Machine-learning estimates, not calculations

## PtTe₂(0001)/Rh₂P(111) interface
ML-predicted r2SCAN+rVV10 results
W_sep: 1.7 J m-2

## Tl(101̄0)/FeP₂(101) interface
ML-predicted r2SCAN+rVV10 results
remark: this method failed a lab check: work of separation
W_sep: 1.3 J m-2

## P-3m1 Ti2O(10-10) on Pm-3m LaPd3(100)
ML-predicted r2SCAN+rVV10 results
W_sep: 4.64 J m-2

## Co₂FeAl(110)/Y₃Ge₄(001) interface
ML-predicted r2SCAN+rVV10 results
W_sep: 2.68 J m-2

## Ru₅Si₃(010)/Rb₂PtC₂(101̄0) interface
ML-predicted r2SCAN+rVV10 results
remark: this method failed a lab check: work of separation
W_sep: 0.75 J m-2

## Fm-3m CdF2(111) on Fm-3m Cs2TeBr6(111)
ML-predicted r2SCAN+rVV10 results
W_sep: 0.35 J m-2

## Pm-3m CoGa(110) on Pnma Sb2Se3(101)
ML-predicted r2SCAN+rVV10 results
remark: this method failed a lab check: work of separation
W_sep: 0.64 J m-2

## MgPd(111)/PrMg(100) interface
ML-predicted r2SCAN+rVV10 results
W_sep: 2.58 J m-2

## Pnma Nb2C(011) on Pnma CaSnO3(010)
ML-predicted r2SCAN+rVV10 results
remark: this method failed a lab check: work of separation
W_sep: 3.06 J m-2

## HfW₂(110)/MgSe₂(110) interface
ML-predicted r2SCAN+rVV10 results
remark: this method failed a lab check: work of separation
W_sep: 3.63 J m-2

## P63/mmc Nb2AlC(0001) on Pnma IrGe(011)
ML-predicted r2SCAN+rVV10 results
W_sep: 4.42 J m-2

## Fm-3m Ni(111) on Pnma BaCu2Se2(101)
ML-predicted r2SCAN+rVV10 results
remark: this method failed a lab check: work of separation
W_sep: 1.99 J m-2